1. monoclinic As2 Cd4 La4 O17 Si2 (#15): ML-DFT-r2SCAN static relative permittivity 16.2
2. AgScO2 (P63/mmc), O vacancy: ML-DD-RSH-CAM (remark: further charges may be stable) (0/+1) defect level above the top of the valence band 2.32 eV
3. Pm-3m Ba3SnO(100) on I4/mmm TiAl3(112): ML-r2SCAN+rVV10 (remark: this method failed a lab check) work of interfacial separation 1.51 J m-2
4. HoCoGa (Pnma), (121) surface: ML-DFT-r2SCAN workfunction 3.73 eV
5. Ru (0001)/SrO-ended SrTiO$_{3}$ (001): ML-r2SCAN+rVV10 (remark: this method failed a lab check) work of separation (WoS) 0.88 J m-2
6. orthorhombic Be1 P2 Si7 (#63): ML-DFT-r2SCAN shear modulus μ 65 GPa
7. olivine-type NaHoGeO$_{4}$: ML-DFT-HSE06 electronic part of the relative permittivity (ε$_{el}$) 2.95
8. monoclinic Hf3 Se14 Sn3 Zr1 (#15), temp. 300 K: ML-r2SCAN+rVV10 isotopically pure lattice thermal conductivity 2.19 W/m-K
9. tetragonal Li$_{2}$CN$_{2}$ (101)/m-LaVO$_{4}$ (010) interface: ML-r2SCAN+rVV10 with HSE06 band edges valence band offset E$_{v}$(Li$_{2}$CN$_{2}$) − E$_{v}$(LaVO$_{4}$) 2.46 eV
10. orthorhombic Ho3 O7 Sb1(011) slab (#63): ML-DFT-r2SCAN (remark: 4f levels left out) ionisation energy 6.22 eV
11. In4Se3S (Cmmm): ML-r2SCAN+rVV10 predicted E$_{gap}$ 0.00 eV
12. tetragonal B3 Mg1 N1(001) slab (#127): ML-DFT-r2SCAN workfunction 3.56 eV
13. Re(0001) on MgTiO3(10−14) (ilmenite structure): ML-r2SCAN+rVV10 (remark: this method failed a lab check) work of separation (WoS) 1.40 J m-2
14. La2Pd4GaSb3 (P-4m2): ML-DFT-PBEsol predicted E$_{gap}$ 0.00 eV
15. monoclinic F5 O1 Sn2(001) slab (#12): ML-DFT-r2SCAN ionisation energy 7.13 eV
16. monoclinic Mg1 Sn2 Te4 (#4): ML-r2SCAN+rVV10 shear modulus μ 9.5 GPa